compound & symmetry & method & maximum theoretical PV efficiency for a 0.5-micrometer-thick absorber (direct absorption only) [%] \\
\hline
HfV₂O₆ & No. 8 & ML-r²SCAN+U shifted to the HSE06 gap & 5.3 \\
C₁₂H₅P₅O₂Se₆ & No. 2 & ML-r²SCAN+rVV10 shifted to the HSE06 gap & 12.0 \\
Cu₃Ag₆P₉H₆SeO₁₄ & No. 2 & ML-r²SCAN+rVV10 shifted to the HSE06 gap & 5.8 \\
MnO₂F₃ & No. 7 & ML-r²SCAN+rVV10 shifted to the HSE06 gap & 3.7 \\